Estimates, from a fitted model

ML-estimated low-frequency dielectric constant:
Li2CaH2S2O9, 6.7
BaV<sub>2</sub>SiO<sub>8</sub>, 11
BaGeOS<sub>2</sub>, 9
Ca<sub>2</sub>CuGe<sub>2</sub>O<sub>7</sub> (P-42<sub>1</sub>m, #113), 12
Hf<sub>0.981</sub>Lu<sub>0.019</sub>O<sub>2</sub>, 18
PTl (Pm-3m, #221), 28
Y<sub>1.8</sub>Bi<sub>0.2</sub>Na<sub>0.3</sub>O<sub>2.92</sub>, 20
Sr<sub>5</sub>Ta<sub>3</sub>AsO<sub>15</sub>, 23
Lu<sub>4</sub>Bi<sub>2</sub>O<sub>9</sub>, 19
CsZr<sub>2</sub>P<sub>6</sub>, 16
Er<sub>2</sub>Ca<sub>5</sub>TiAl<sub>2</sub>O<sub>13</sub>, 17
Pb0.31Sn0.69Te, 350
Dy<sub>4</sub>Nb<sub>3</sub>Fe<sub>3</sub>Sn<sub>7</sub>O<sub>32</sub>, 21
Nb3NdCa3O12, 29
Sr<sub>2</sub>Al<sub>2</sub>Pb<sub>2</sub>O<sub>9</sub>, 17
OsBr<sub>4</sub>, 5.8
LaBiO<sub>3</sub>, 36
MgSiO<sub>0.16</sub>N<sub>1.84</sub> (Pna2<sub>1</sub>, #33), 9
Ba<sub>4</sub>HfN<sub>4</sub>, 20
Sr<sub>3</sub>FeTa<sub>2</sub>O<sub>9</sub>, 28
MgMnF<sub>6</sub> (R-3, #148), 5.6
Ba<sub>2</sub>HoNbCe<sub>0.0144</sub>Pr<sub>0.0036</sub>O<sub>6.036</sub>, 40
ErPrO<sub>3</sub>, 23
Ba<sub>3</sub>Gd<sub>0.1</sub>La<sub>0.9</sub>Nb<sub>3</sub>O<sub>12</sub>, 45